CoNi8Ru2 (C2/m)
functional: ML-DFT (r2SCAN)
spin polarisation of current: 23 %

Mn3Sn8Te13Se3 (I-42m)
functional: ML-r2SCAN+rVV10
spin polarisation of current: 6 %

rhombohedral Mg$_{4}$NiPd$_{5}$ (R$\bar{3}$m)
functional: ML-DFT (r2SCAN)
spin polarisation of current: 36 %

monoclinic MnFe$_{6}$PtRh (C2/m)
functional: ML-DFT (r2SCAN)
spin polarisation of current: 66 %

trigonal In$_{3}$Sn$_{5}$Mo$_{6}$Se$_{13}$ (P$\bar{3}$m1)
functional: ML-DFT (r2SCAN)
spin polarisation of current: -3 %

tetragonal Ti$_{5}$MnBi$_{2}$ (I4/mcm)
functional: ML-DFT (r2SCAN)
spin polarisation of current: 11 %

orthorhombic MnNbCo$_{3}$Ni$_{4}$Mo$_{3}$ (Amm2)
functional: ML-DFT (r2SCAN)
spin polarisation of current: 1 %

cubic Sc$_{12}$Ni$_{6}$In (Im$\bar{3}$)
functional: ML-DFT (r2SCAN)
spin polarisation of current: -3 %

Sr3FeB7 (Cmcm)
functional: ML-DFT (r2SCAN)
spin polarisation of current: 0 %

trigonal GaCo$_{2}$Sn$_{32}$Ir$_{14}$Pd$_{7}$ (P3m1)
functional: ML-DFT (r2SCAN)
spin polarisation of current: 12 %

Na2Ni4GaGe3 (P-4m2)
functional: ML-DFT (r2SCAN)
spin polarisation of current: 20 %

monoclinic Y$_{8}$Mg$_{2}$Bi$_{2}$Pd$_{10}$Ru (C2/m)
functional: ML-DFT (r2SCAN)
spin polarisation of current: 2 %

HfZrCu10 (Pmmm)
functional: ML-DFT (r2SCAN)
spin polarisation of current: -6 %

trigonal ZnFe$_{6}$Al$_{6}$ (P$\bar{3}$m1)
functional: ML-DFT (r2SCAN)
spin polarisation of current: 52 %

orthorhombic ScNiO$_{3}$ (Pnma)
functional: ML-r2SCAN+U
spin polarisation of current: 100 %

ScCr3C2 (Amm2)
functional: ML-DFT (r2SCAN)
spin polarisation of current: 1 %

orthorhombic Hf$_{2}$Zn$_{4}$RhRu$_{4}$ (Fmmm)
functional: ML-DFT (r2SCAN)
spin polarisation of current: 7 %

tetragonal LaHfCo$_{2}$ (P4/mmm)
functional: ML-DFT (r2SCAN)
spin polarisation of current: 31 %

orthorhombic Mn$_{5}$Se$_{6}$O$_{2}$ (Cmce)
functional: ML-DFT (r2SCAN)
spin polarisation of current: 89 %

orthorhombic CoPd$_{6}$Cu$_{5}$ (Immm)
functional: ML-DFT (r2SCAN)
spin polarisation of current: 48 %

monoclinic Ti$_{4}$CuPd (P2$_{1}$/m)
functional: ML-DFT (r2SCAN)
spin polarisation of current: 0 %

orthorhombic Ba$_{7}$Ca$_{14}$Y$_{7}$NiMo$_{2}$Pt$_{7}$ (Cmcm)
functional: ML-DFT (r2SCAN)
spin polarisation of current: -8 %

hexagonal Y$_{8}$Ni (P$\bar{6}$2m)
functional: ML-DFT (r2SCAN)
spin polarisation of current: 5 %

rhombohedral Ta$_{2}$Nb$_{3}$Ge$_{3}$MoW$_{3}$ (R$\bar{3}$)
functional: ML-DFT (r2SCAN)
spin polarisation of current: -2 %

Ti15Mo6Al7 (R-3)
functional: ML-DFT (r2SCAN)
spin polarisation of current: 2 %

cubic ScCo$_{4}$In (F$\bar{4}$3m)
functional: ML-DFT (r2SCAN)
spin polarisation of current: 22 %

monoclinic MnK$_{3}$P$_{3}$ (P2$_{1}$)
functional: ML-DFT (r2SCAN)
spin polarisation of current: 100 %

monoclinic V$_{2}$NiPd$_{6}$ (C2/m)
functional: ML-DFT (r2SCAN)
spin polarisation of current: -9 %

cubic Ba$_{2}$AlIrO$_{6}$ (Fm$\bar{3}$m)
functional: ML-DFT (r2SCAN)
spin polarisation of current: -100 %

tetragonal Pu$_{2}$Ni$_{2}$In (P4/mbm)
functional: ML-DFT (r2SCAN)
spin polarisation of current: -38 %

Hf3MnPd12 (P4/mmm)
functional: ML-DFT (r2SCAN)
spin polarisation of current: 4 %

tetragonal SrMnNiGa$_{5}$ (I4mm)
functional: ML-DFT (r2SCAN)
spin polarisation of current: 32 %